Machine-learning estimates, not calculations

| Formula | Symmetry | System | Functional | Rate-limiting migration barrier [eV] |
|---|---|---|---|---|
| WSe2 | P63/mmc | I_i, q = +1, bulk 2H | ML-predicted HSE06 | 1.04 |